Ca2Sc4Ga7Ru (space group P-3, trigonal)
functional: ML-DFT (r2SCAN)
bulk elastic modulus: 74 GPa